Output of a DFT surrogate for known or invented materials.

At the ML-r2SCAN+rVV10 level, monoclinic As$_{2}$S$_{3}$(010)/trigonal BaMg$_{2}$Sb$_{2}$(10-11), coincidence cell 2 shows an interface dipole of 0.43 eV.
According to ML-r2SCAN+rVV10, Fm-3m HgF2(100) on Fm-3m Cs2TeCl6(100), fit 3 has an interface dipole of 2.04 eV.
According to ML-r2SCAN+rVV10, rock-salt KF(100)/cubic ZnS(110) has an interface dipole of -2.21 eV.
According to ML-r2SCAN+rVV10, monoclinic As$_{2}$Te$_{3}$(201)/fergusonite PrNbO$_{4}$(22-1) has an interface dipole of -0.20 eV.
According to ML-r2SCAN+rVV10, rock-salt KF(100)/rhombohedral YOF(0001) has an interface dipole of -1.51 eV.
At the ML-r2SCAN+rVV10 level, Pa-3 MgSe2(100) on Pmn21 Cu2CdSiS4(010) shows an interface dipole of 0.01 eV.
At the ML-r2SCAN+rVV10 level, cubic PbS(110)/ferroelectric orthorhombic ZrO$_{2}$(110) shows an interface dipole of 0.51 eV.
According to ML-r2SCAN+rVV10, ferroelectric orthorhombic ZrO$_{2}$(100)/rhombohedral Ba$_{3}$W$_{2}$O$_{9}$(11-20) has an interface dipole of 2.27 eV.
According to ML-r2SCAN+rVV10, rock-salt TbN(100)/TiO$_{2}$(100) (P4$_{2}$/mnm) has an interface dipole of -1.85 eV.
According to ML-r2SCAN+rVV10, tetragonal Mo$_{2}$B(101)/orthorhombic BaTiO$_{3}$(010) has an interface dipole of 0.50 eV.
According to ML-r2SCAN+rVV10, tetragonal SrHCl(001)/monoclinic La$_{2}$Si$_{2}$O$_{7}$(001), coincidence cell 2 has an interface dipole of 0.22 eV.
At the ML-r2SCAN+rVV10 level, P4mm BaTiO3(100) on Pnma Ba3GeO(010) shows an interface dipole of 2.25 eV.
At the ML-r2SCAN+rVV10 level, Fm-3m TiN(100) on P-3m1 Nd2O3(01-11) shows an interface dipole of 0.49 eV.
At the ML-r2SCAN+rVV10 level, rosiaite-type PbSb$_{2}$O$_{6}$(10-12)/cubic CuI(110) shows an interface dipole of -0.01 eV.
At the ML-r2SCAN+rVV10 level, cubic Rb$_{2}$S(111)/monoclinic SrNb$_{2}$O$_{6}$(010), coincidence cell 2 shows an interface dipole of -1.51 eV.
At the ML-r2SCAN+rVV10 level, F-43m InP(110) on Cmc21 BaMgF4(010) shows an interface dipole of 0.81 eV.
At the ML-r2SCAN+rVV10 level, fluorite ThO$_{2}$(111)/tetragonal WO$_{3}$(001) shows an interface dipole of -0.51 eV.
According to ML-r2SCAN+rVV10, cation-ordered rock-salt Li$_{3}$NbO$_{4}$(110)/hexagonal LaSeF(10-12) has an interface dipole of -0.43 eV.
At the ML-r2SCAN+rVV10 level, tetragonal BaNb$_{7}$O$_{9}$(001)/rhombohedral PrAlO$_{3}$(10-11) shows an interface dipole of 0.06 eV.
According to ML-r2SCAN+rVV10, fcc Au(111)/rhombohedral CrCl$_{3}$(0001) has an interface dipole of 0.19 eV.
According to ML-r2SCAN+rVV10, zircon-type TaBO$_{4}$(110)/β-BeO$_{2}$H$_{2}$(101) has an interface dipole of 1.30 eV.
At the ML-r2SCAN+rVV10 level, Immm V3B4(001) on I41/amd TbPO4(110) shows an interface dipole of 0.58 eV.
According to ML-r2SCAN+rVV10, monoclinic Pd$_{5}$B$_{2}$(100)/hexagonal Si$_{3}$N$_{4}$(10-10) has an interface dipole of -1.15 eV.
According to ML-r2SCAN+rVV10, cubic MgAl$_{2}$O$_{4}$(100)/α-SrTa$_{2}$O$_{6}$(001), coincidence cell 2 has an interface dipole of 1.41 eV.
According to ML-r2SCAN+rVV10, trigonal La$_{2}$O$_{3}$(0001)/cubic PbS(110) has an interface dipole of -0.35 eV.
According to ML-r2SCAN+rVV10, cubic CsF(110)/monoclinic CuNbO$_{3}$(110) has an interface dipole of -2.62 eV.
According to ML-r2SCAN+rVV10, C15 YRh$_{2}$(110)/chalcopyrite CuInTe$_{2}$(110) has an interface dipole of -0.37 eV.
According to ML-r2SCAN+rVV10, Pm-3m RuAl(110) on P4/nmm LaOF(101) has an interface dipole of 1.30 eV.
At the ML-r2SCAN+rVV10 level, tetragonal BiOF(001)/cubic Cu$_{3}$NbSe$_{4}$(110) shows an interface dipole of -0.71 eV.
According to ML-r2SCAN+rVV10, orthorhombic Ir$_{2}$Si(001)/orthorhombic Na$_{3}$AgO$_{2}$(011) has an interface dipole of 3.03 eV.
According to ML-r2SCAN+rVV10, I-42d SiO2(001) on P-43m Cu3VSe4(100) has an interface dipole of 2.62 eV.
At the ML-r2SCAN+rVV10 level, tetragonal Co$_{2}$B(110)/monoclinic Ga$_{2}$O$_{3}$(100) shows an interface dipole of 0.37 eV.